Wherever a method is named below, the value is a machine-learned estimate of what it would give, not a calculation or measurement. Some random noise has been added.

If you need the interstitial binding energy (relative to the existing neutral cluster and a distant neutral interstitial, positive if bound) for the complex formed when the Cu interstitial joins a vacancy decorated with two Sn on adjacent substitutional sites in Si (Fd-3m), estimated HSE06 gives about 2.8 eV.
The estimated r2SCAN number for the energy of segregation (dopant at the optimal interface site minus dopant in the semiconductor) of substitutional Se at the interface of Os (hcp) on Ge(110) (remark: an idealized interface) is -2.1 eV.
For the segregation energy per atom (most stable interface position minus a position inside the semiconductor) for the GdSi2/Si(110) interface with Mg on the Si sublattice (remark: an idealized interface), the estimated r2SCAN value is -2.96 eV.
Note on the Cu(111)-on-B-ended aluminium diboride-type HfB2(0001) interface carrying O at an areal density of 6.5 nm^-2 (remark: this method has passed no lab check, and failed one on pairs that react): film-substrate work of separation (including relaxation, with the impurity remaining on the surface where it is more stable) with estimated r2SCAN+rVV10 is about 1.7 J/m².
Q: What is the estimated r2SCAN+rVV10 relaxed work of adhesion for an overlayer of Pd(111) on baddeleyite-type HfO2(111) with S at a coverage of 0.20 ML at the buried interface (remark: this method failed a lab check: a work of adhesion's change between two substrates)? A: about 0.5 J/m².
The entry for CuPd(110) deposited over Cl at an areal density of 14.5 nm^-2 on spinel-type ZnGa2O4(001) (remark: this method failed a lab check: a work of adhesion's change between two substrates) records the estimated r2SCAN+rVV10 work of separation as 0.8 J/m².
Q: What is the estimated r2SCAN film-substrate work of separation (including relaxation, with the impurity remaining on the surface where it is more stable) for an overlayer of Au(111) on rhombohedral oxyfluoride-type YOF(0001) with an amount of F equivalent to 0.14 ML at the buried interface (remark: not checked against measurements)? A: 0.4 J/m².
The estimated HSE06 prediction for the neutral complex binding energy of the nearest-neighbour pair of one Mn atom in place of a host Mg atom and the In-on-Mg substitution in MgO (Fm-3m) is 1.3 eV.
The estimated HSE06 result for the pair binding strength (energy by which the neutral pair lies below its separate neutral constituents) of a single Y atom replacing Si immediately neighbouring Au substituting for Si in SiGe, ordered as zinc blende (the real alloy is random) is 0.7 eV.
Property: defect binding energy (pair and separate parts all uncharged, positive means bound); system: the As_Si substitutional defect next to an interstitial Li atom in silicon; estimated HSE06 value: 0.5 eV.
Going by estimated r2SCAN, the interfacial segregation energy for interstitial Ru located at the Si(001)/PdGa5 (relaxed from COD 1522867) boundary (remark: an idealized interface) should be -2.1 eV.
We consider the 1NN complex of Fe on the Si sublattice with the Cl_i defect in silicon, for which the estimated HSE06 neutral-state binding energy is 1.2 eV.
